{"compound": "MgPa2O6", "space_group": "Pnnm, orthorhombic", "system": "Pa self-interstitial", "method": "ML-r²SCAN with HSE06 band edges", "remark": "further charges may be stable", "transition level above valence band (+1/0) [eV]": 4.2}
{"compound": "K2Cu3As4O12", "space_group": "P-1, triclinic", "system": "(101) facet, from the bulk band edges", "method": "ML-HSE06", "ionization energy [eV]": 6.5}